According to ML-r²SCAN, the (103) surface of BaNi6S4 in I4/mmm has a WF of 3.99 eV.